Machine-learning estimates, not calculations

Compound; Case; Theory; Remark; Transition level above valence band (+1/0) [eV]
polar orthorhombic HfO2; complex of Sc in place of one Hf atom and a W_Hf substitution; ML-HSE06; shallow levels aren't counted; 3.18